formula  symmetry  case  theory  remark  result
LaTiO₃  P4/mbm, tetragonal  at 300 K  ML-r²SCAN+U  -  kL (no isotope scattering) 5.6 W/(m K)
film of Th(111) on Si₂N₂O(010)  -  -  ML-r²SCAN+rVV10 with HSE06 band edges  this method failed a lab check  Ec − EF at the interface 3.35 eV
(105)-oriented ScCu₂Ge₂ surface  I4/mmm, tetragonal  -  ML-DFT-r2SCAN  -  work function φ 4.20 eV
CaAl₂SnP₄  I4̄, tetragonal  temperature: 300  ML-DFT-r2SCAN  -  average lattice thermal conductivity κL at 300 K without isotope scattering (Boltzmann transport equation, r2SCAN) 5.5 W/(m K)
MgIn₂S₄  P4₁22, tetragonal  -  ML-DFT-HSE06  -  estimated electronic band gap 2.07 eV
TiN(001) on top of SnO2-terminated cubic perovskite-type BaSnO₃(001)  -  -  ML-r²SCAN+rVV10  this method failed a lab check  W_sep 2.03 J m⁻²
SrNi₂Te₄F₂₁  P1̄, triclinic  -  ML-DFT-r2SCAN  -  B0 25.0 GPa
Zr8NbAl3N12  P6/mmm  (11-22) surface  ML-DFT-r2SCAN  -  work function φ 3.36 eV
RhInSb₂  Cmcm, orthorhombic  -  ML-r²SCAN+rVV10  -  G 32.3 GPa
Bi₂TeS₂  Pnma, orthorhombic  -  ML-DD-r²SCANH with spin-orbit coupling  -  estimated electronic band gap 1.01 eV
junction between InGaAs (43.75% In) and ZnSTe (68.75% Te), coherently strained to (001)-oriented InP  -  -  ML-HSE06+SOC  this method failed a lab check  valence band discontinuity ΔEv (positive if higher in In₀.₄₃₇₅Ga₀.₅₆₂₅As) 0.24 eV
junction between β-AlGaO₃ and β-(Al₀.₇₅Ga₀.₂₅)₂O₃, coherently strained to (010)-oriented β-Ga₂O₃  -  -  an ML model of a dielectric-dependent hybrid+SOC  this method failed a lab check  valence band discontinuity ΔEv (positive if higher in β-AlGaO₃) 0.13 eV